| Formula | Symmetry | Theory | Predicted smallest valence-to-conduction band separation at the same k-point [eV] |
|---|---|---|---|
| Ca4TeO7 | F-43m | ML-HSE06 | 4.36 |
| KRb3Mn4I12 | P3m1 | ML-r²SCAN+U+rVV10 | 2.97 |
| Na4MgTeO6 | C2 | ML-r²SCAN | 3.64 |
| KCa4(BO3)3 | Ama2 | ML-HSE06 | 6.66 |